Predictions of a model fitted to DFT for possibly hypothetical materials.

ML-DFT-r2SCAN predicts that AlCuLa in Pm has a heat of formation of -0.38 eV/atom.
ML-DFT-r2SCAN gives CrNiNaCl4 in P4_122 a heat of formation of -1.36 eV/atom.